Eu3Bi2Se4F4 in I4/mmm, (001) surface | ML-r²SCAN+rVV10 | vacuum work function 4.0 eV
GeSe2 in I-42d, As_Se, under the most favorable growth conditions for the defect | ML-r²SCAN+rVV10 with HSE06 band edges (remark: further charges may be stable) | formation energy with the Fermi level at midgap 0.9 eV